Estimates, from a fitted model

For each compound: ML-estimated fundamental band gap [eV]; ML-estimated static dielectric constant; ML-estimated enthalpy of formation from the elements [eV/atom]; ML-estimated volume per atom [Å³]; ML-estimated thermal conductivity k [W m⁻¹ K⁻¹]
Ga0.69Fe1.31O3 2.18 16.5 -1.89 10.48 8
Ba0.94Sr0.06Au2S2 2.48 13.0 -1.00 26.0 0.9
Ag4Fe2Nb2Rb2O11 2.18 18.6 -1.71 14.68 1.2
Fe1.9296Al0.0394P0.0187O3 2.24 21.5 -1.75 10.18 9
Zn3AsN 0.83 25.5 -0.17 14.75 3.4
phosphorus(V) sulfide 3.08 6.1 -0.24 25.2 3.6
Si0.3Hf0.7O2 6.34 15.1 -3.65 10.85 6.1
GeHfS3 1.68 18.6 -1.20 22.1 1.9
Tb4ZrS4O4 2.09 21.4 -3.14 17.25 1.8
Li0.1Na0.9AlGe2O6 5.77 8.7 -2.42 11.00 4.6
YFe0.972Ni0.028O3 2.10 25.4 -2.86 11.27 5.3
Cd2O3I 2.72 11.6 -1.11 16.90 1.6
Cs2Ba2ScGaSe6 2.40 10.8 -1.78 32.7 0.60
Cs2Cd0.1Hg5.9S7 1.62 16.3 -0.54 27.6 0.49
ClGe2Nd3O8 4.83 12.8 -2.99 14.92 2.2
Zn3Cs6Te24Si11Se4 1.76 9.1 -0.55 34.8 0.67
Cl8Hg3Rb2 3.83 12.3 -1.24 29.8 0.41
CdRb2I4 3.58 6.1 -1.32 45.6 0.47
BaAl4O7 6.24 10.3 -3.47 13.35 3.6
Si6P 1.10 12.1 -0.10 19.44 21
Mn0.85Mg0.15TiO3 2.32 27.9 -2.89 10.97 3.3
Te4ZnFeB 1.00 13.9 -0.20 25.3 2.3
In0.3Ga0.7AgSe2 1.61 10.1 -0.49 25.2 0.61
CsCd2Cl3 3.59 10.0 -1.44 30.5 0.52